Formula; Symmetry; Method; Remark; Estimated E_g [eV]
RbNa3Br4; Cmmm; ML-hybrid DFT (HSE06); -; 5.35
Ga4Cu3AgS8; #1; ML-DD-r²SCANH with spin-orbit coupling; -; 2.21
KNaRhF6; P312; ML-hybrid DFT (HSE06); -; 2.31
La12Rh6O25; C222; ML-hybrid DFT (HSE06); -; 0.43
Ca3Fe3TaSi2O14; P321; ML-hybrid DFT (HSE06); -; 4.22
UCaBa2O6; #225; ML-G0W0 with spin-orbit coupling; -; 4.82
SrCu10O6; C2; ML-HSE06+D3; -; 2.23
YbTbLaSe3S2; #15; ML-hybrid DFT (HSE06); 4f levels left out; 0.35
WMgBa2N4; #59; ML-hybrid DFT (HSE06); -; 2.71
AgCuZnSiS4; I-4; ML-hybrid DFT (HSE06); -; 2.56
Cs4AsH2I3; #42; ML-hybrid DFT (HSE06); -; 2.97
SnHPO3; P21/c; ML-DD-r²SCANH with spin-orbit coupling; -; 5.35
Mg6In2P3Cl3O12F4; P1; ML-hybrid DFT (HSE06); -; 4.72
MoReSeS3; #12; ML-hybrid DFT (HSE06); -; 1.16
K2Cl7F19; #8; ML-hybrid DFT (HSE06); -; 4.09
CrCd2N3; #64; ML-hybrid DFT (HSE06); -; 0.63
Cu3KSe2; #62; ML-hybrid DFT (HSE06); -; 1.22
Ba3Ca2Ge2N6; C2/c; ML-hybrid DFT (HSE06); -; 2.63
CrScCa2O5; #46; ML-hybrid DFT (HSE06); -; 3.71
La5Si2GeN; #65; ML-hybrid DFT (HSE06); -; 0.00
sodium metaniobate (NaNbO3); #163; ML-hybrid DFT (HSE06); -; 5.38
Cs4Zn3As2Se2; Pccm; ML-HSE06+D3; -; 1.89
BaCdGeS4; Ama2; ML-hybrid DFT (HSE06); -; 3.46
SnRuLi2N; #156; ML-hybrid DFT (HSE06); -; 0.00
Cd4Sn12Te15Se; #160; ML-HSEsol; -; 0.54
Ni8YCe3La8Te4; #6; ML-hybrid DFT (HSE06); -; 0.00
Ca2F5; #166; ML-hybrid DFT (HSE06); -; 3.26
VLiPO4; #63; ML-hybrid DFT (HSE06); -; 4.27
GaMg2Ge2P5; #20; ML-hybrid DFT (HSE06); -; 2.11
RuAs3; P-1; ML-GW (G₀W₀@r²SCAN); -; 0.95
Zn2Na3O6; #5; ML-hybrid DFT (HSE06); -; 2.92
Na2IrRh2WO12; F-43m; ML-hybrid DFT (HSE06); -; 0.03